Estimated by a model fitted to DFT

[ML-predicted r2SCAN+rVV10] cubic CdTe (100)/half-Heusler YPtSb (100) interface: ideal work of separation (W_sep) = 1.19 J m-2
[ML-predicted r2SCAN+rVV10] Fm-3m Ir(111) on P21/m ZrTe3(001): ideal work of separation (W_sep) = 1.69 J m-2